ML-HSE06 + SOC gives In0.5625Al0.4375As0.9375P0.0625/In0.4375Ga0.5625Sb on InP(001) (remark: this method failed a lab check) a valence band offset ΔE<sub>v</sub> (positive if lower in In<sub>0.4375</sub>Ga<sub>0.5625</sub>Sb) of -1.3 eV.